Machine-learning estimates, not calculations

When K(111) deposited on YGa₂(0001) is calculated with estimated r²SCAN+rVV10, the work of separation W_sep is 1.34 J/m².

When a Ca(111) coating on TiSi₂(001) (C54 type) is calculated with estimated r²SCAN+rVV10 (remark: this method has passed no lab check, and failed one on pairs that react), the work of separation W_sep is 1.81 J/m².

When a Ce(111) coating on anti-CdI2-type Ta₂C(011̄2) is calculated with estimated r²SCAN+rVV10 (remark: this method has passed no lab check, and failed one on pairs that react), the work of separation W_sep is 3.33 J/m².

When Imm2 Cu2SnTe3(101) on P6/mmm Li3N(11-20) is calculated with estimated r²SCAN+rVV10 (remark: this method failed a lab check: work of separation), the work of separation W_sep is 1.37 J/m².

When Zr₃Te(101) deposited on Pt(110) is calculated with estimated r²SCAN+rVV10, the work of separation W_sep is 5.06 J/m².

When LaH₂(110) deposited on Ag(111) is calculated with estimated r²SCAN+rVV10, the work of separation W_sep is 1.34 J/m².

When ScPt(110) deposited on Pr(0001) is calculated with estimated r²SCAN+rVV10, the work of separation W_sep is 2.24 J/m².

When Co(0001) on TaN(10−11) (ε-TaN structure) is calculated with estimated r²SCAN+rVV10 (remark: this method has passed no lab check, and failed one on pairs that react), the work of separation W_sep is 3.46 J/m².

When CoPt(100) deposited on Ta₆S(101̄) is calculated with estimated r²SCAN+rVV10, the work of separation W_sep is 4.54 J/m².

We ran estimated r²SCAN+rVV10 on ThRh₃(100) deposited on PbBrF(001) (remark: this method failed a lab check: work of separation) and found that its work of separation W_sep is 1.15 J/m².

When ZrMo₂(100) deposited on ScRh₃(110) is calculated with estimated r²SCAN+rVV10, the work of separation W_sep is 5.24 J/m².

When Ta₂GaC(0001) deposited on YAg(111) is calculated with estimated r²SCAN+rVV10, the work of separation W_sep is 3.42 J/m².

When Pm-3m MgAu(111) on R-3m NaTlO2(10-14) is calculated with estimated r²SCAN+rVV10 (remark: this method failed a lab check: work of separation), the work of separation W_sep is 1.5 J/m².

When TiAl(101) deposited on CuGaS₂(103) is calculated with estimated r²SCAN+rVV10 (remark: this method failed a lab check: work of separation), the work of separation W_sep is 2.34 J/m².

When Zr₃AlN(010) deposited on Pt₃Ge(211) is calculated with estimated r²SCAN+rVV10, the work of separation W_sep is 5.3 J/m².

When CoSi₂(110) deposited on MgH₂(100) is calculated with estimated r²SCAN+rVV10 (remark: this method failed a lab check: work of separation), the work of separation W_sep is 1.68 J/m².

We ran estimated r²SCAN+rVV10 on SrBr₂(100) deposited on rhombohedral InSe(0001) and found that its work of separation W_sep is 0.26 J/m².

We ran estimated r²SCAN+rVV10 on TiSi₂(010) (Cmcm) deposited on Nb₄N₅(001) and found that its work of separation W_sep is 2.79 J/m².

We ran estimated r²SCAN+rVV10 on Co₂FeAl(100) deposited on PbZrO₃(001) (remark: this method failed a lab check: work of separation) and found that its work of separation W_sep is 2.81 J/m².

We ran estimated r²SCAN+rVV10 on TaIrTe₄(001) deposited on Al(100) and found that its work of separation W_sep is 0.47 J/m².

When Mg₂PN₃(100) deposited on As₂SO₆(001) is calculated with estimated r²SCAN+rVV10, the work of separation W_sep is 0.64 J/m².

We ran estimated r²SCAN+rVV10 on MoSi₂(001) deposited on KBr(110) (remark: this method failed a lab check: work of separation) and found that its work of separation W_sep is 0.42 J/m².

When Im-3m W(111) on Pm-3m TaIr3(100) is calculated with estimated r²SCAN+rVV10, the work of separation W_sep is 5.44 J/m².

We ran estimated r²SCAN+rVV10 on R3m MoS2(0001) on Fddd SrN6(113) and found that its work of separation W_sep is 0.26 J/m².

When Mo₃Al₂C(100) deposited on AuZn(100) is calculated with estimated r²SCAN+rVV10, the work of separation W_sep is 3.32 J/m².

We ran estimated r²SCAN+rVV10 on P63cm GdInO3(10-10) on P42/mnm NiF2(110) and found that its work of separation W_sep is 1.31 J/m².

We ran estimated r²SCAN+rVV10 on Os(0001) deposited on Zr₅Te₄(110) and found that its work of separation W_sep is 2.33 J/m².

When NbIr₃(100) deposited on Ba₂ZrO₄(001) is calculated with estimated r²SCAN+rVV10 (remark: this method failed a lab check: work of separation), the work of separation W_sep is 1.43 J/m².

When P-3m1 PtSe2(0001) on P42/mnm RuO2(110) is calculated with estimated r²SCAN+rVV10, the work of separation W_sep is 0.48 J/m².

When P4mm PbTiO3(100) on P4/nmm PrOCl(001) is calculated with estimated r²SCAN+rVV10, the work of separation W_sep is 0.74 J/m².

When MgB₇(010) deposited on SrF₂(110) is calculated with estimated r²SCAN+rVV10, the work of separation W_sep is 1.72 J/m².

When Cmmm BiTi8O7(010) on Im-3m Fe(100) is calculated with estimated r²SCAN+rVV10, the work of separation W_sep is 3.66 J/m².